Surrogate-model predictions

compound & functional & remark & work of separation [J m⁻²] \\
\hline
MoB(001)/B$_6$As(01$\bar{1}$2) stack & surrogate r2SCAN+rVV10 & this method failed a lab check: work of separation & 2.91 \\
Sn(100)/PtCoO$_2$(0001) stack & surrogate r2SCAN+rVV10 & - & 4.21 \\
Mo(110)/V$_3$S(110) stack & surrogate r2SCAN+rVV10 & - & 4.07 \\
PdTe(10$\bar{1}$1)/W$_2$C(010) stack & surrogate r2SCAN+rVV10 & - & 2.84 \\
Cu$_3$Sn(021)/AcH$_2$(111) stack & surrogate r2SCAN+rVV10 & - & 1.68 \\
Fm-3m Rb2PbCl6(111) on Immm Sr2PdO3(001) & surrogate r2SCAN+rVV10 & - & 0.7 \\
ScSi(010)/Ba$_3$SnO(111) stack & surrogate r2SCAN+rVV10 & - & 1.39 \\
HfB$_2$(0001)/BiTi$_8$O$_7$(010) stack & surrogate r2SCAN+rVV10 & - & 3.49 \\
MoSi$_2$(001)/VN(100) stack & surrogate r2SCAN+rVV10 & - & 1.94 \\
Ni$_3$P(101)/CsS(010) stack & surrogate r2SCAN+rVV10 & this method failed a lab check: work of separation & 1.26 \\
Pm-3m TiRu(111) on P6222 TaGe2(0001) & surrogate r2SCAN+rVV10 & - & 4.3 \\
LuPd(110)/HfSiO$_4$(110) stack & surrogate r2SCAN+rVV10 & this method failed a lab check: work of separation & 1.84 \\
Pnma ZrGe(001) on C2/c Ta6S(001) & surrogate r2SCAN+rVV10 & - & 3.73 \\
tetragonal PbTiO$_3$(100)/Rb$_2$O(110) stack & surrogate r2SCAN+rVV10 & - & 1.65 \\
Fm-3m CdF2(110) on Cmcm CaPtO3(110) & surrogate r2SCAN+rVV10 & - & 1.62 \\
Ti(0001)/LaGa$_2$(0001) stack & surrogate r2SCAN+rVV10 & - & 3.55 \\